Rough figures, taken from calculations and perturbed at random

When In on Ga's site next to Si on As's site in zinc-blende GaAs is calculated with approximate HSE06, the binding energy with the Fermi level at mid-gap is -0.27 eV.
We ran approximate HSE06 on the Hf monovacancy directly beside F at a site normally held by O in hafnon (HfSiO4) (remark: the host may rearrange around F_O–v_Hf(+2); a lower state of F_O–v_Hf(+2) may be missing; the host may rearrange around F_O–v_Hf(+1)) and found that its ε(+2/+1) above the valence band maximum is 1.05 eV.